Surrogate-model predictions

## P4/nmm ZrSiS(001) on P6422 TaSi2(10-11)
surrogate r2SCAN+rVV10 results
W_sep: 1.1 J m⁻²

## I4/m Nb5Te4(110) on Fm-3m Xe(111)
surrogate r2SCAN+rVV10 results
remark: this method failed a lab check: work of separation
W_sep: 0.2 J m⁻²

## Pm-3m BaMoO3(111) on Im-3m Li(111)
surrogate r2SCAN+rVV10 results
W_sep: 1.7 J m⁻²

## hexagonal GaN(101̄0) covered by SnO₂(100)
surrogate r2SCAN+rVV10 results
W_sep: 0.9 J m⁻²

## AlGaN₂(100) [wurtzite (11-20)] covered by bcc W(110)
surrogate r2SCAN+rVV10 results
remark: this method failed a lab check: work of separation
W_sep: 3 J m⁻²

## CuAlTe₂(001) covered by Ag₃AsS₃(112̄0)
surrogate r2SCAN+rVV10 results
W_sep: 0.5 J m⁻²

## NbAu₂(101̄0) covered by HfRu(110)
surrogate r2SCAN+rVV10 results
W_sep: 5 J m⁻²

## ScNiSb(110) covered by Nb₅Te₄(100)
surrogate r2SCAN+rVV10 results
remark: this method failed a lab check: work of separation
W_sep: 1.3 J m⁻²

## CeO₂(110) covered by SiC(110) (F4̄3m)
surrogate r2SCAN+rVV10 results
W_sep: 2.1 J m⁻²

## Y₅Ge₃(0001) covered by hexagonal NbN(101̄0)
surrogate r2SCAN+rVV10 results
W_sep: 2.1 J m⁻²

## IrGe(011) covered by Os(0001)
surrogate r2SCAN+rVV10 results
W_sep: 3.8 J m⁻²

## AgCd₂GaS₄(100) covered by 1T'-MoTe₂(001)
surrogate r2SCAN+rVV10 results
remark: this method failed a lab check: work of separation
W_sep: 0.3 J m⁻²

## P63/mmc Mg(10-11) on P-3m1 AgScSe2(10-10)
surrogate r2SCAN+rVV10 results
remark: this method failed a lab check: work of separation
W_sep: 1.3 J m⁻²

## VSi₂(0001)–Ca(111) interface
surrogate r2SCAN+rVV10 results
remark: this method has passed no lab check, and failed one on pairs that react
W_sep: 1.9 J m⁻²

## CaBr₂(110) covered by NbRh₃(110)
surrogate r2SCAN+rVV10 results
remark: this method failed a lab check: work of separation
W_sep: 0.8 J m⁻²

## orthorhombic BaTiO₃(100) covered by MnAl(001)
surrogate r2SCAN+rVV10 results
remark: this method failed a lab check: work of separation
W_sep: 2.7 J m⁻²